Q: What does ML-HSE06+SOC give for GaSb0.5As0.5/Ge, coherently strained to (110)-oriented ZnSe?
A: The estimated Eg(Ge) is 0.66 eV.

Task: estimate the ML-r²SCAN result for Nd3GaGe3O12 [#121] (at a temperature of 300 K).
Answer: anharmonic phonon line width in % of frequency (heat-capacity-weighted average) 2.04